compound & symmetry & system & method & remark & result \\
\hline
MgAl₄S₇ & #31 & - & ML-r²SCAN & - & formation energy -1.29 eV/atom \\
Rb₅NpGa₃F₁₅ & #2 & - & ML-HSE06 & - & estimated band gap 2.55 eV \\
K3Fe4Co2Bi3Pd7 & F-43m & neutral Pd vacancy, Pd-rich & ML-r²SCAN & - & formation energy 0.47 eV \\
SrCa8Mg4Zn3Ir2 & R-3m & - & ML-r²SCAN & - & plasma frequency 2.90 eV \\
Cu₃Au(111) bonded to rhombohedral perovskite-structured LaAlO₃(112̄0) & - & - & ML-r2SCAN+rVV10 with HSE06 band edges & - & electron barrier 1.72 eV \\
Ag(001) bonded to scheelite-structured CaWO₄(001) & - & - & ML-r2SCAN+rVV10 with HSE06 band edges & - & electron barrier 0.98 eV \\
SrTb₂Tl₂SeO₈ & #129 & - & ML-HSE06 & 4f levels left out & estimated band gap 2.72 eV \\
Ga₂AsSb(001) with a ScH₂ overlayer & - & - & ML-r2SCAN with HSE06 band edges & this method failed a lab check & electron barrier -0.04 eV \\
Pd₃Ni₅Au₄ & #123 & (112) facet & ML-r²SCAN & - & adsorption energy of OOH by r2SCAN 3.44 eV \\
WNiPt₆ & #139 & - & ML-r²SCAN & - & formation energy -0.20 eV/atom \\
Se₃S₂N₄ & #166 & - & ML-r²SCAN & - & electronic permittivity by r2SCAN 5.23 \\
Ba₃AlS₄Br & #62 & - & ML-r2SCAN+rVV10 & - & hole mass 1.84 m_e \\